Task: estimate the ML-r²SCAN+rVV10 with HSE06 band edges result for single-layer SnO/Ti(11-20) (remark: this method failed a lab check).
Answer: φ_Bn 1.96 eV